Learned estimates of DFT results for possibly hypothetical materials

Calculations on a missing S atom in monoclinic ordered CuAlSe₀.₅S₁.₅ (C2) with ML-r2SCAN with HSE06 band edges (remark: further charges may be stable) yield a (1-/0) acceptor level above the valence band of 2.08 eV. Calculations on LaSeF(0001) (P6₃/mmc) deposited on Dy(0001) (P6₃/mmc) with ML-r2SCAN+rVV10 (remark: this method failed a lab check) yield a work of separation of 1.77 J/m². Calculations on a-Si₀.₇₆La₀.₁₆Al₀.₀₈O₁.₆₃₇N₀.₁₆₂ with ML-r2SCAN (remark: a learned potential made the glass) yield an energy of formation per atom of -2.87 eV per atom. Calculations on YRh on In2AsP(001) with ML-r2SCAN yield an interface energy per unit area of -0.58 J/m². Calculations on the (11-20) surface of Li4PtIn (P321) with ML-r2SCAN yield a vacuum work function of 3.08 eV. Calculations on As on Se's site in AgGaTeSe (Cc) with ML-HSE06 (remark: further charges may be stable) yield a (1-/0) acceptor level above the valence band of 0.39 eV. With ML-r2SCAN, we obtain for tetragonal SnZnMg (P4/m) an orientation-averaged linear expansion coefficient α(300 K) of 20.7 ppm/°C. Calculations on amorphous 77.2SiO₂–16.9SrO–5.8Al₂O₃ (mol%) with ML-r2SCAN with HSE06's shift (remark: a learned potential made the glass; this method failed a lab check) yield an estimated Tauc bandgap Eg of 6.71 eV.